Estimates from a network trained on simulations for real and hypothetical materials (not calculations)

Crystal, Symmetry, System, Functional, Remark, Result
Sr6Zr3GaN4 (strontium zirconium gallium nitride), "C2/m, No. 12", -, ML-r2SCAN, -, shear modulus μ 25.1 GPa
La2PdSi (lanthanum palladium silicide), "P21/m, No. 11", (011) surface, ML-PBEsol, -, electron work function 2.63 eV
Co5Ba8, C2/m, "neutral Ba vacancy, Ba-rich", ML-r2SCAN, -, defect formation energy 1.01 eV
amorphous 60Ga2O3-40SnO2 (mol%), -, -, ML-r²SCAN+rVV10, a learned potential made the glass, Young's modulus 127 GPa
Li2Al2LuSbO8, "Cm, No. 8", -, "ML-r²SCAN+U, with HSE06's ε∞", -, static dielectric constant κ 11.3
intermetallic Al7Ag2, "P-3m1, No. 164", -, ML-r2SCAN, -, formation energy per atom 0.02 eV/atom
SrMn3O4 (strontium manganese oxide), "P21, No. 4", -, ML-HSE06, -, predicted bandgap 2.27 eV
monolayer WS2 on Fe(110), -, -, ML-r²SCAN+rVV10, -, unrelaxed work of adhesion 1.38 J/m²
Rb2MnN2 (rubidium manganese nitride), "C2/m, No. 12", -, ML-r²SCAN and HSE06, -, static dielectric constant κ 9.9
K2CdGeTe4, I-42m, -, ML-r²SCAN+rVV10, -, "κ_L (avg., isotopically pure, 300 K, r2SCAN-BTE) 1.06 W/m-K"
amorphous Al43Te57, -, -, ML-r²SCAN+rVV10, a learned potential made the glass, volumetric mass density 4.54 g/cm³
amorphous SiO2/HfBa interface, -, -, ML-r2SCAN, a learned potential made the glass, unrelaxed W_sep 2.58 J/m²
amorphous 50HfO2-39CaO-11GeO2 (mol%), -, -, ML-r²SCAN with HSE06's shift, a learned potential made the glass; this method failed a lab check, predicted E_g (Tauc) 5.41 eV
Mn2Si4O11(111) surface, "P-1, No. 2", -, ML-r2SCAN, -, ionization energy 6.84 eV
single-layer PdS2 contacted by Co(10-10), -, -, ML-r²SCAN+rVV10 with HSE06 band edges, this method failed a lab check, n-type Schottky barrier height 0.88 eV
Pt5S2 (platinum sulfide), "P4/mmm, No. 123", (101) surface, ML-r2SCAN, -, r²SCAN adsorption energy of S -0.94 eV